Estimates, from a fitted model

Columns: ML-estimated bandgap [eV]; ML-estimated bulk modulus B [GPa]; ML-estimated thermal conductivity [W/(cm K)]
Ba3Nd2TeO5 | 2.98, 72, 0.0155
B4.8Ga1.2P | 2.85, 160, 0.298
Na3Ba2TaN4 | 2.19, 59, 0.0195
Pb0.86Ni0.14O2 | 1.68, 140, 0.0407
FeZn3AgI4O9 | 2.34, 51, 0.0150
Lu0.74Pr0.26VO4 | 3.52, 130, 0.060
Ba5In4Te4S6.58Se0.42 | 2.11, 37, 0.0060
Sr0.99Ba0.01Te3O7 | 3.59, 45, 0.0124
SrGd2CuO5 | 2.27, 130, 0.0221
Li0.92K0.08F | 12.33, 62, 0.057
Cs2Hg3O4 | 2.69, 32, 0.0097
InEu4P1.65Br4.35 | 1.53, 27, 0.0091
CsBaBr3 | 6.43, 18, 0.0061
LiAgS2 | 1.63, 39, 0.0117
Na0.99Ag0.01Cl | 7.81, 25, 0.054
Na0.8Cs0.2GaSe2 | 2.70, 27, 0.0103
Y0.8Sc0.2O1.4H0.2 | 4.88, 140, 0.0254
BiI0.9Cl0.1 | 0.23, 18, 0.0050
SbRhW2S8 | 1.21, 41, 0.0437
La4AlTlCuSe9 | 1.82, 52, 0.0064
SnH5CI1.28Br1.72N2 | 1.98, 10, 0.0106
K3Dy0.99Zr0.01P2O8 | 7.25, 53, 0.0164
rubidium hexabromoplatinate (Rb2PtBr6) | 1.81, 14, 0.0065
CsZr2SbS6 (#4) | 1.90, 26, 0.0084